# Surrogate-model predictions for real and hypothetical materials

[ML-DFT (r2SCAN)] Ta2VB4 (Immm, #71), (0 1 1) facet: work function = 4.13 eV
[ML-DFT (r2SCAN)] CaAs2O6 (P6_3/mcm, #193), (10-12) facet: ionization energy = 7.31 eV